Calculated results with some random noise added

- monoclinic HfO2 [P21/c], one Nb atom in place of a host Hf atom in the first coordination shell of a single Sr atom replacing Hf: approximate HSE06 (remark: the host may rearrange around Nb_Hf–Sr_Hf(+1); the host may rearrange around Sr_Hf(0)) binding energy for Nb_Hf(+1) + Sr_Hf(0) → Nb_Hf–Sr_Hf(+1) -0.08 eV
- α-Al2O3, carbon on the oxygen site paired with a Cu_i interstitial: approximate HSE06 (remark: C_O–Cu_i(+8) may not be converged; C_O(+6) may not be converged; a level of C_O–Cu_i may be missing) binding energy (Fermi level at the valence band's top) -3.97 eV
- wurtzite GaN, complex of C occupying one Ga site and substitutional C on the Ga site at nearest-neighbour separation: approximate HSE06 ε(+3/+2) above the valence band maximum -0.02 eV
- fluorite CaF2, Li interstitial in the +1 charge state: approximate HSE06 migration barrier (in all three dimensions) 1.01 eV
- cubic Y2O3 [Ia-3], vacancy of Y next to interstitial H: approximate HSE06 binding energy (positive if they attract) (between neutral defects) 4.81 eV
- monoclinic ZrO2 [P21/c], Ga_Zr-La_Zr complex: approximate HSE06 (remark: the host may rearrange around Ga_Zr–La_Zr(0)) charge-neutral pair binding energy 1.81 eV
- β-Ga2O3 [C2/m], vacancy of Ga next to interstitial H: approximate HSE06 (remark: the host may rearrange around v_Ga–H_i(+1); v_Ga–H_i can rearrange into a lower defect; v_Ga can rearrange into a lower defect) pair binding energy (v_Ga(0) + H_i(+1) → v_Ga–H_i(+1)) 1.86 eV
- anatase (TiO2), Nb on Ti's site next to Y on Ti's site: approximate HSE06 binding energy evaluated at mid-gap -0.24 eV
- zinc-blende InP, Cd on In's site next to Cd on In's site: approximate HSE06 (remark: the host may rearrange around Cd_In–Cd_In(0)) neutral complex dissociation energy -0.16 eV
- cubic In2O3, Hf_In-V_In pair: approximate HSE06 E_B (neutral) 1.44 eV
- Si2N2O [Cmc21], interstitial Cr atoms in the +2 charge state, orthorhombic, unpaired electrons: 4: approximate r2SCAN hopping barrier for long-range diffusion (along [0 0 1]) 0.28 eV
- zinc-blende AlAs, complex of the Al monovacancy and the V_As defect at nearest-neighbour separation: approximate HSE06 (remark: v_Al can rearrange into a lower defect) binding energy (positive if they attract) (Fermi level at mid-gap) 2.76 eV
- Hf0.5Zr0.5O2 in hafnia's polar orthorhombic form, with Hf and Zr in alternate (001) planes, first-neighbour pair formed by a single Al atom replacing Hf and N at a site normally held by O: approximate HSE06 (+3/+1) level measured from the valence band maximum 2.45 eV
- rutile GeO2, F at a site normally held by O in the first coordination shell of the Sb-on-Ge substitution: approximate HSE06 neutral binding energy 0.4 eV
- Ge, Ta on interstitial sites [+2], diamond-cubic, unpaired electrons: 3: approximate r2SCAN migration barrier (in all three dimensions) 1.09 eV
- wurtzite AlN, Ca on Al's site next to Y on Al's site: approximate HSE06 binding energy (positive if they attract) (Ca_Al(0) + Y_Al(0) → Ca_Al–Y_Al(0)) -0.24 eV
- 4H-SiC, Ti at a site normally held by Si with an extra F atom between lattice sites as its nearest neighbour: approximate HSE06 energy released by the reaction Ti_Si(0) + F_i(+1) → Ti_Si–F_i(+1) 1.6 eV
- magnesium monoxide (MgO), interstitial vanadium diffusion, charge state +2, unpaired electrons: 3: approximate r2SCAN (remark: In r2SCAN a form with the displaced host atom further from the guest, or the host further rearranged, lies up to 0.2 eV below the lowest compact form) 3D migration barrier 1.57 eV
- BN [F-43m], Zr on interstitial sites carrying total charge +4, zinc-blende: approximate HSE06 (remark: In r2SCAN a form with the displaced host atom further from the guest, or the host further rearranged, lies up to 0.6 eV below the lowest compact form) kinetic barrier to long-range diffusion (in all three dimensions) 4.38 eV
- zircon-type HfSiO4, vacancy on the Hf sublattice with an extra H atom between lattice sites as its nearest neighbour: approximate HSE06 (remark: the host may rearrange around v_Hf–H_i(+2); the host may rearrange around v_Hf(+1)) binding energy of the complex formed via v_Hf(+1) + H_i(+1) → v_Hf–H_i(+2) 1.78 eV
- SiO2, interstitial C atoms with charge 0, α-quartz: approximate r2SCAN (remark: The r2SCAN search in 72 sites also met a path whose top is at only about 2.5 eV; The lowest form's or the saddle's largest moves, in the smaller cell and then in HSE06, add up to over 0.8 Å, so HSE06's value is less sure) activation energy for migration (in all three dimensions) 3.36 eV
- zinc-blende CdTe, Ga_Cd-V_Cd complex: approximate HSE06 defect-pair binding energy for Ga_Cd(+1) + v_Cd(-2) → Ga_Cd–v_Cd(-1) 0.47 eV
- wurtzite ZnO [P63mc], In occupying one Zn site in the first coordination shell of F substituting for O: approximate HSE06 binding energy for all-neutral constituents -0.15 eV
- β-Si3N4 [P63/m], Hf in place of one Si atom next to O substituting for N: approximate HSE06 (remark: some electrons of Hf_Si(-2) may be the host's own; the host may rearrange around O_N(-3); some electrons of O_N(-3) may be the host's own) binding energy (Fermi level at the conduction band's bottom) 0.71 eV